Surrogate-model predictions

[estimated HSE06] monoclinic HfO2 (space group P21/c), bromine at an oxygen site beside aluminum on the hafnium site (remark: shallow levels aren't counted): energy of the 0/-2 transition above the valence band top = 5.54 eV